Estimates, from a fitted model

compound | ML-estimated band gap [eV]
GeO<sub>6</sub>Sb<sub>0.02</sub>Se<sub>1.98</sub> | 5.0
Cd1.7Mg0.3HgO3 | 2.3
SrRbAs | 1.1
MnTeO<sub>4</sub> (Pmn2<sub>1</sub>) | 2.5
CaCsI3 | 5.2
CrInSe3 | 0.9
Ba<sub>2</sub>Cl<sub>2</sub>O | 4.8
Ca2SiTe2O2 (P21/m) | 2.4